Estimates only: a machine-learned model predicted what each named method would give, and no value below is a calculation or measurement. Some random noise has been added.

For reference, the ML-HSE06 neutral binding energy (referenced to the two isolated neutral defects, positive if pairing is favoured) for one Bi atom in place of a host Hf atom in the first coordination shell of H at an interstitial site in HfO2 (P21/c) is 2.0 eV.
Our ML-r2SCAN estimate of the segregation energy (dopant energy at the best interface site minus that inside the semiconductor) for the Hf5Ge3/SiGe(110) heterointerface hosting a single N atom replacing Si (remark: an idealized interface) is -4.8 eV.
Property: relaxed work of separation; system: the Ta(110)/HfO2(-111) (baddeleyite structure) interface with 1.4e15 atoms/cm² of Cl (remark: not checked against measurements); ML-r2SCAN value: 0.5 J/m².
If ML-r2SCAN+rVV10 is used for K(110) bonded to MoC(10-11) (tungsten carbide structure) with a sheet density of 5.8e14 H atoms per cm² in between (remark: this method has passed no lab check, and failed one on pairs that react), the resulting separation energy per unit area (after relaxation, impurity kept on the side that minimizes the energy) is 0.9 J/m2.
Method: ML-HSE06; property: defect-pair binding energy; structure: a single Pt atom replacing Ge and Ta occupying one Ge site on neighbouring sites in SiGe (remark: all defects neutral); value: 1.7 eV.
